{"compound": "Sr3Bi2Te2S4", "space_group": "R-3m, no. 166", "system": "point defect S_i", "method": "ML-r2SCAN with HSE06 band edges", "remark": "further charges may be stable", "(1+/0) defect level above the top of the valence band [eV]": 0.21}